Surrogate-model predictions

According to surrogate r2SCAN+rVV10, the Ni (001)/PtSi (210) interface (remark: this method has passed no lab check, and failed one on pairs that react) has a work of separation W_sep of 3.51 J/m^2.

At the surrogate r2SCAN+rVV10 level, the Fe (110)/Zr-terminated Zr2SnC (0001) interface (remark: this method has passed no lab check, and failed one on pairs that react) shows a work of separation W_sep of 4.4 J/m^2.

At the surrogate r2SCAN+rVV10 level, Fd-3m LiZn(111) on Pnma Cd2GeAs4(100) (remark: this method failed a lab check: work of separation) shows a work of separation W_sep of 1.22 J/m^2.

At the surrogate r2SCAN+rVV10 level, a TiIr3 (110) (Pm-3m)/Hf (10-11) (P63/mmc) stack shows a work of separation W_sep of 6.21 J/m^2.

According to surrogate r2SCAN+rVV10, a Pt2Si (100) (I4/mmm)/Mo2B (001) (I4/mcm) stack has a work of separation W_sep of 4.43 J/m^2.

According to surrogate r2SCAN+rVV10, a Cr2AlC (0001) (P63/mmc)/K (111) (Im-3m) stack has a work of separation W_sep of 1.14 J/m^2.

According to surrogate r2SCAN+rVV10, Pm-3m ZrRh3(110) on P4/nmm CaHCl(001) (remark: this method failed a lab check: work of separation) has a work of separation W_sep of 0.75 J/m^2.

According to surrogate r2SCAN+rVV10, a HoRh (110) (Pm-3m)/CaZn2As2 (10-11) (P-3m1) stack (remark: this method failed a lab check: work of separation) has a work of separation W_sep of 1.69 J/m^2.

At the surrogate r2SCAN+rVV10 level, a NbGa3 (112) (I4/mmm)/Ta2Se (001) (P4/nmm) stack shows a work of separation W_sep of 0.74 J/m^2.

At the surrogate r2SCAN+rVV10 level, a LaRh (001) (Cmcm)/Sr2Nb5O9 (001) (P4/mmm) stack shows a work of separation W_sep of 2.05 J/m^2.

At the surrogate r2SCAN+rVV10 level, P63/m Nb3S4(10-10) on Fm-3m Pt(111) shows a work of separation W_sep of 2.42 J/m^2.

According to surrogate r2SCAN+rVV10, a SrZnO2 (001) (Pnma)/Rb2Se (111) (Fm-3m) stack has a work of separation W_sep of 0.41 J/m^2.

At the surrogate r2SCAN+rVV10 level, a MnTe (0001) (P63/mmc)/Be2C (111) (Fm-3m) stack shows a work of separation W_sep of 0.37 J/m^2.

At the surrogate r2SCAN+rVV10 level, a Hf2Ge (211) (I4/mcm)/Ir (111) (Fm-3m) stack shows a work of separation W_sep of 4.95 J/m^2.

According to surrogate r2SCAN+rVV10, a ZnWO4 (010) (P2/c)/AlTaO4 (010) (Pbcn) stack has a work of separation W_sep of 1.6 J/m^2.

According to surrogate r2SCAN+rVV10, P63/mcm Zr5Si3(10-10) on Fm-3m Na2O(110) (remark: this method failed a lab check: work of separation) has a work of separation W_sep of 2.19 J/m^2.